ML-DD-RSH-CAM predicts that a Sn-on-vanadium substitution (Sn_V) in Nb1 O5 V1 in P21/c, monoclinic (remark: further charges may be stable) has a charge-state transition level (0/-1) referenced to the VBM of 2.0 eV.